These calculated values have been blurred a little, so none is exact.

The approximate HSE06 result for the max. E_TS over solute jumps of vacancy-mediated Fe diffusion on the Al sublattice in wurtzite AlN (-3 charge state, unpaired electrons: 5) is about 1.9 eV.
At the approximate r²SCAN level, the max. E_TS over solute jumps for B migration by the vacancy mechanism in GaN (P63mc, wurtzite, on Ga's site, paired with a vacancy of Ga, charge -3) is 2.34 eV.
Going by approximate r²SCAN, the max. E_TS over solute jumps for B migration by the vacancy mechanism in SiC (P63mc, 4H, on C's site, paired with a vacancy of C, charge +1) should be 4.36 eV.
For reference, the approximate r²SCAN max. E_TS over solute jumps for vacancy-mediated Cu diffusion on the Ti sublattice in hcp Ti is 0.87 eV.
Our approximate r²SCAN estimate of the max. E_TS over solute jumps for vacancy-mediated B diffusion on the La sublattice in hexagonal La2O3 (-3 charge state) is 1.56 eV.
In this work, the max. E_TS over solute jumps for vacancy-mediated Bi diffusion on the Ge sublattice in diamond-cubic Ge (-2 charge state, unpaired electrons: 1) (remark: At the lowest form or the saddle a carrier is only weakly bound, and spreads over much of the supercell; The program warned of excitonic_instability at the lowest form or on the highest hop, so an electronic state may not be the lowest) at the approximate HSE06 level is 0.0 eV.
For the max. E_TS over solute jumps of vacancy-mediated F diffusion on the O sublattice in rhombohedral LiO3Ta (+3 charge state) (remark: The guest and the vacancy have formal charges of one sign, so they may repel, and be kept together only by the definition), approximate HSE06 yields 0.6 eV.
Modelling F migration by the vacancy mechanism in HfSiO4 (I41/amd, zircon-type, on O's site, paired with a vacancy of O, charge +3) (remark: The guest and the vacancy have formal charges of one sign, so they may repel, and be kept together only by the definition; The r2SCAN search in 324 sites also met a path whose top is at only about 1.7 eV) with approximate HSE06, one finds that the max. E_TS over solute jumps is 2.39 eV.
[approximate r²SCAN] The max. E_TS over solute jumps for vacancy-mediated Sn diffusion on the Hf sublattice in polar orthorhombic HfO2 (-4 charge state) (remark: The r2SCAN search in the smaller supercell gave a path whose top lies 0.5 eV above this path's highest saddle in that same cell; The r2SCAN search in 96 sites also met a path whose top is at only about 2.2 eV) is about 3.10 eV.
Approximate r²SCAN puts the max. E_TS over solute jumps for vacancy-mediated Zr diffusion on the Cu sublattice in fcc Cu at 0.2 eV.
Based on approximate r²SCAN, the max. E_TS over solute jumps for Pt migration by the vacancy mechanism in Rh (Fm-3m, fcc, on Rh's site, paired with a vacancy of Rh) is estimated at 1.77 eV.
The approximate r²SCAN data give the max. E_TS over solute jumps for Cd migration by the vacancy mechanism in ZnO (P63mc, wurtzite, on Zn's site, paired with a vacancy of Zn, charge -2) as about 0.9 eV.
For the max. E_TS over solute jumps of vacancy-mediated Si diffusion on the Ga sublattice in zinc blende GaP (-2 charge state), approximate HSE06 yields 2.70 eV.
The approximate HSE06 prediction for the max. E_TS over solute jumps of vacancy-mediated C diffusion on the N sublattice in wurtzite AlN (neutral) is about 4.4 eV.
